Surrogate-model predictions

With estimated r2SCAN, we obtain for interstitial Br (Br_i) diffusion in GaP (F-43m) (zinc-blende, q=+1) a migration barrier of 1.09 eV.
With ML-HSE06, we obtain for interstitial vanadium diffusion in GeO2 (P3121) (α-quartz, q=+1) a migration barrier of 0.72 eV.
Calculations on Hf on Al's site next to Mn on Al's site in α-Al2O3 (R-3c) with estimated HSE06 yield a binding energy (positive if they attract) (Hf_Al(+1) + Mn_Al(+2) → Hf_Al–Mn_Al(+3)) of -0.75 eV.
Calculations on the B-Si pair (B_Be–Si_Be) in wurtzite BeO (P63mc) with ML-predicted HSE06 yield a binding energy (positive if they attract) (between neutral defects) of 1.33 eV.